Approximate values from a learned model (not simulated directly):

formula	functional	remark	Young's modulus of elasticity [GPa]
amorphous 38.8B2O3–33.6In2O3–27.6SiO2 (mol%)	ML-r2SCAN+rVV10	a learned potential made the glass	73